Estimated by a model fitted to DFT

At the surrogate r²SCAN+rVV10 level, I4/mcm Ta5Ge3(110) on I-42d AgInTe2(110) (remark: this method failed a lab check: work of separation) shows a work of separation W_sep of 2.07 J m-2.